Wherever a method is named below, the value is a machine-learned estimate of what it would give, not a calculation or measurement. Some random noise has been added.

According to ML-predicted r2SCAN+rVV10, the work of separation (relaxed, with the impurity staying on whichever surface gives the lower energy) for a film of TiN(001) on SrF2(110) with 9.2 atoms of S per square nanometre at the interface (remark: this method failed a lab check: a work of adhesion's change between two substrates) equals about 0.5 J m⁻².
Q: What is the ML-predicted r2SCAN meta-GGA work of separation (relaxed separated slabs minus the joined interface, per unit area, with the impurity on its preferred side) for the Sn(100)-on-polar orthorhombic hafnia-type ZrO2(110) interface carrying a sheet density of 5.4e14 C atoms per cm² (remark: not checked against measurements)? A: 0.2 J m⁻².
Note on a layer of Pb(001) on a substrate of NiSi(111) with 1.78 ML of B sandwiched between them (remark: not checked against measurements): relaxed work of separation with ML-predicted r2SCAN meta-GGA is 0.5 J m⁻².
Within ML-predicted r2SCAN meta-GGA, the relaxed separation energy per unit area for the W(110)/LaOBr(001) stack with 12.8 Si atoms per square nanometre between the layers (remark: not checked against measurements) comes to about 0.0 J m⁻².
We consider the Ni(111)/Bi2O3(-101) stack with 1/2 ML of Al between the layers (remark: not checked against measurements), for which the ML-predicted r2SCAN meta-GGA interfacial work of separation is about 1.8 J m⁻².
When Ni(001) bonded to SrF2(111) with 12.5 atoms/nm² of S in between (remark: not checked against measurements) is treated with ML-predicted r2SCAN meta-GGA, the relaxed adhesion energy (work per area to split the interface, minimized over which surface keeps the impurity) is 0.0 J m⁻².
According to ML-predicted r2SCAN+rVV10, the relaxed adhesion energy (work per area to split the interface, minimized over which surface keeps the impurity) for an overlayer of W(110) on SrMoO3(110) with S at 9.0 atoms per nm² at the buried interface (remark: this method has passed no lab check, and failed one on pairs that react) equals 0.6 J m⁻².
Estimated relaxed work of separation (impurity left on the energetically preferred surface) for the interface between W(110) and S-terminated Ti2SC(0001) containing 6.8 atoms of Al per square nanometre (remark: this method has passed no lab check, and failed one on pairs that react) (ML-predicted r2SCAN+rVV10): 2.3 J m⁻².
According to ML-predicted r2SCAN+rVV10, the work of separation (relaxed, with the impurity staying on whichever surface gives the lower energy) for Ni(001) in contact with baddeleyite-type HfO2(001) across an interface containing an amount of Cl equivalent to 2/3 ML (remark: this method failed a lab check: a work of adhesion's change between two substrates) equals about 0.9 J m⁻².
